These calculated values have been blurred a little, so none is exact

ZnS (space group F-43m), molybdenum migration by the interstitial mechanism, zinc-blende, charge +3, unpaired electrons: 3 by approximate r2SCAN → long-range migration barrier (in all three dimensions) 1.1 eV